{"formula": "Os(0001) coating on Ta2O5(110) (B-type pentoxide type)", "xc": "ML-r2SCAN+rVV10 with HSE06 band edges", "Schottky barrier Φn [eV]": 1.94}
{"formula": "non-crystalline Ge28.8Ta3.9O67.3", "xc": "ML-r2SCAN+rVV10", "remark": "a learned potential made the glass", "energy of formation [eV per atom]": -1.90}
{"formula": "junction between GaAs0.5625P0.125Sb0.3125 and Al0.75Ga0.25As0.625Sb0.375, pseudomorphic on In0.25Al0.75As(001)", "xc": "ML-HSE06 + spin-orbit coupling", "remark": "this method failed a lab check", "conduction band offset Ec(second layer) − Ec(first layer) [eV]": 0.33}
{"formula": "CoAl(110) coating on CdF2(110) (fluorite type)", "xc": "ML-r2SCAN+rVV10 with HSE06 band edges", "Schottky barrier Φn [eV]": 0.09}
{"formula": "Na4Ni3Ti3Nb2O16", "sg": "P1", "xc": "ML-r2SCAN+U", "G-modulus [GPa]": 61}
{"formula": "ZrSiTe4", "sg": "Cmc21", "xc": "ML-r2SCAN+rVV10", "remark": "without LO-TO splitting", "top zone-centre optical mode [cm^-1]": 335}
{"formula": "CdInAsS", "sg": "R3m", "case": "Cr replacing Cd (Cr_{Cd})", "xc": "ML-HSE06", "remark": "further charges may be stable", "trap level Et − Ev (1+/0) [eV]": 0.12}
{"formula": "Fe3Si(110) contact to SrO(100), fit 2", "xc": "ML-r2SCAN+rVV10 with HSE06 band edges", "remark": "this method failed a lab check", "Schottky barrier Φn [eV]": 2.00}
{"formula": "Zn2TeSe", "sg": "P3m1", "case": "Mn replacing Zn (Mn_{Zn})", "xc": "ML-HSE06", "remark": "further charges may be stable", "trap level Et − Ev (1+/0) [eV]": 0.01}
{"formula": "ScCu2Ga/InAs(001)", "xc": "ML-r2SCAN with HSE06 band edges", "remark": "this method failed a lab check", "Schottky barrier Φn [eV]": -0.65}
{"formula": "dibarium trisilicate", "sg": "P2_1/c", "case": "vanadium replacing Si", "xc": "ML-HSE06", "remark": "further charges may be stable", "trap level Et − Ev (1+/0) [eV]": 2.80}
{"formula": "non-crystalline AsSbTeSe (atomic ratio As:Sb:Te:Se = 34:8:48:10)", "xc": "ML-r2SCAN+rVV10", "remark": "a learned potential made the glass", "energy of formation [eV per atom]": 0.08}
{"formula": "Na3AlSb2", "sg": "Ibam", "case": "calculated at 300 K", "xc": "ML-r2SCAN+rVV10", "isotopically pure lattice thermal conductivity [W/(m·K)]": 0.96}
{"formula": "DyBi2O4F", "sg": "P4/mmm", "case": "Ge replacing O (Ge_{O})", "xc": "ML-HSE06", "remark": "further charges may be stable; 4f levels left out", "trap level Et − Ev (1+/0) [eV]": 2.03}
{"formula": "BiPdTe (21-30) surface", "sg": "P6_3/mmc", "xc": "ML-r²SCAN", "WF [eV]": 4.51}
{"formula": "Ta2WSe6", "sg": "C2/m", "xc": "ML-r²SCAN", "G-modulus [GPa]": 21.8}
{"formula": "MgGa2RhO6", "sg": "P2_1/c", "xc": "ML-PBEsol+U", "remark": "without LO-TO splitting", "top zone-centre optical mode [cm^-1]": 716}
{"formula": "CoPtAsO6", "sg": "Pm", "xc": "ML-r2SCAN+U", "bulk elastic modulus [GPa]": 185}
{"formula": "PdGe/AlN(0001)", "xc": "ML-r2SCAN with HSE06 band edges", "remark": "this method failed a lab check", "Schottky barrier Φn [eV]": 2.67}
{"formula": "amorphous Zr49Zn31Hf20 oxide", "xc": "ML-r²SCAN", "remark": "a learned potential made the glass", "ε(0)": 20.8}
{"formula": "zirconium monotelluride (1 1 1) surface", "sg": "Pnma", "xc": "ML-r²SCAN", "WF [eV]": 3.40}
{"formula": "C5H8N2O5", "sg": "P-1", "xc": "ML-HSE06", "estimated band-gap energy [eV]": 4.74}
{"formula": "CuAl2/SiGe(110)", "xc": "ML-r2SCAN with HSE06 band edges", "remark": "this method failed a lab check", "Schottky barrier Φn [eV]": 0.77}
{"formula": "strontium dialuminate", "sg": "Pnma", "xc": "ML-r²SCAN", "conduction-band effective mass [m₀]": 0.44}